# Learned estimates of DFT results for real and hypothetical materials

crystal & space group & theory & predicted band-gap energy [eV] \\
\hline
ScRu$_2$SnC & P4/mmm & ML-r2SCAN & 0.00 \\